# Properties predicted by machine learning

cubic SrTiO3(110)/cubic Si(111)
functional: ML-r2SCAN+rVV10
interface dipole: -0.99 eV

hexagonal MoSe2(0001)/cubic ScNiBi(110)
functional: ML-r2SCAN+rVV10
interface dipole: 0.54 eV

TiSi2(010) (Cmcm)/tetragonal SnO2(100)
functional: ML-r2SCAN+rVV10
interface dipole: -2.20 eV

fcc Al(111)/trigonal SrZn2P2(0001), coincidence cell 2
functional: ML-r2SCAN+rVV10
interface dipole: -0.17 eV

palmierite-type Ba3V2O8(01-12)/rhombohedral InGaZnO4(11-20)
functional: ML-r2SCAN+rVV10
interface dipole: -1.11 eV

P42/ncm AuBr(001) on P21/m V2O5(001)
functional: ML-r2SCAN+rVV10
interface dipole: -1.81 eV

L21 Co2MnAl(100)/hexagonal SrCuAs(10-10)
functional: ML-r2SCAN+rVV10
interface dipole: 0.64 eV

orthorhombic LaYO3(001)/tetragonal CuGaSe2(103)
functional: ML-r2SCAN+rVV10
interface dipole: -1.78 eV

tetragonal HgCdTe2(100) [zincblende (110)]/rhombohedral Al2O3(0001)
functional: ML-r2SCAN+rVV10
interface dipole: 0.01 eV

rock-salt InTe(100)/orthorhombic Sr2Nb2O7(010)
functional: ML-r2SCAN+rVV10
interface dipole: 0.32 eV

P4/mbm YB4(001) on Pmc21 InGaN2(010) [wurtzite (10-10)]
functional: ML-r2SCAN+rVV10
interface dipole: -0.18 eV

fcc Ag(111)/tetragonal Bi2OS2(001), coincidence cell 2
functional: ML-r2SCAN+rVV10
interface dipole: 0.38 eV